Rough figures, taken from calculations and perturbed at random.

The table lists the approximate r²SCAN lowest obtained energy ΔE_min at 4.48 Å defect spacing and charge -2, measured from the closest-pair configuration for a complex of a N substitutional on O and a Ga substitutional on Hf in ordered Hf0.5Zr0.5O2 (Pc, an ordered alloy) as 0.4 eV.
System: F on O's site next to N on O's site in β-Ga2O3 (C2/m); functional: approximate r²SCAN; lowest obtained energy ΔE_min at 4.41 Å defect spacing and charge 0, measured from the closest-pair configuration: about 0.48 eV.
Question: For a complex of a N substitutional on O and a Mg substitutional on Al in α-Al2O3 (remark: Mg_Al–N_O(-2) is lower with its parts further apart), what is the lowest obtained energy ΔE_min at 3.86 Å defect spacing and charge -2, measured from the closest-pair configuration in approximate r²SCAN? Answer: about -0.41 eV.
Going by approximate r²SCAN, the lowest obtained energy ΔE_min at 3.61 Å defect spacing and charge +1, measured from the closest-pair configuration for a complex of an O substitutional on C and a B substitutional on Si in beta-SiC should be 1.77 eV.
Within approximate r²SCAN, the lowest obtained energy ΔE_min at 4.04 Å defect spacing and charge -1, measured from the closest-pair configuration for a complex of a N substitutional on O and a Mg substitutional on Zn in InGaZnO4 (P2/m, an ordered alloy) comes to -0.06 eV.
Method: approximate r²SCAN; property: lowest obtained energy ΔE_min at 3.79 Å defect spacing and charge +3, measured from the closest-pair configuration; structure: In on Zn's site next to a vacancy of O in wurtzite ZnO (P63mc); value: -0.58 eV.
At the approximate r²SCAN level, the lowest obtained energy ΔE_min at 5.03 Å defect spacing and charge +2, measured from the closest-pair configuration for a complex of a F substitutional on O and a F substitutional on O in baddeleyite (ZrO2) is about 0.11 eV.
For reference, the approximate r²SCAN lowest obtained energy ΔE_min at 4.01 Å defect spacing and charge -1, measured from the closest-pair configuration for B on Ge's site next to C on Ge's site in diamond-cubic Ge (Fd-3m) is about -0.2 eV.
When a complex of a C substitutional on N and a C substitutional on Ga in wurtzite GaN (P63mc) is treated with approximate r²SCAN, the lowest obtained energy ΔE_min at 4.54 Å defect spacing and charge 0, measured from the closest-pair configuration is about 1.03 eV.
Modelling a complex of an O substitutional on N and a C substitutional on Si in beta-Si3N4 with approximate r²SCAN, one finds that the lowest obtained energy ΔE_min at 3.91 Å defect spacing and charge +1, measured from the closest-pair configuration is about 1.85 eV.
As for a complex of a Zr substitutional on Hf and a C substitutional on O in polar orthorhombic HfO2 (Pca21), the lowest obtained energy ΔE_min at 4.07 Å defect spacing and charge -2, measured from the closest-pair configuration with approximate r²SCAN comes out at about 0.3 eV.
System: a complex of a Sr substitutional on Zr and a Sr substitutional on Zr in monoclinic ZrO2; functional: approximate r²SCAN; lowest obtained energy ΔE_min at 4.56 Å defect spacing and charge -4, measured from the closest-pair configuration: about -0.2 eV.
